At the ML-DFT-r2SCAN level, a neutral Rh vacancy in MgRh31 (space group Pm-3m) (Rh-rich) shows a defect formation energy of 1.3 eV.
At the ML-DFT-r2SCAN level, a neutral missing O atom (v_O) in Cd2 Ni1 O3 (space group #164) (O-rich) shows a defect formation energy of 3.0 eV.
At the ML-DFT-r2SCAN level, a neutral missing O atom (v_O) in Na7 O6 P1 (space group #198) (O-rich) shows a defect formation energy of 4.5 eV.
According to ML-DFT-r2SCAN, a neutral missing C atom (v_C) in C2 Sc1 (space group #139) (C-rich) has a defect formation energy of 0.3 eV.
According to ML-DFT-r2SCAN, a neutral missing N atom (v_N) in Al2 Li1 N4 Nb1 (space group #31) (N-rich) has a defect formation energy of 4.6 eV.
According to ML-DFT-r2SCAN, a neutral missing O atom (Va_O) in In1 O4 V1 (space group #60) (O-rich) has a defect formation energy of 4.0 eV.
At the ML-DFT-r2SCAN level, a neutral N vacancy in MgZr2N3 (space group P-3m1) (N-rich) shows a defect formation energy of 3.8 eV.
According to ML-DFT-r2SCAN, a neutral missing Ta atom (v_Ta) in C3 Ga3 Ta4 Ti2 (space group #15) (Ta-rich) has a defect formation energy of 3.6 eV.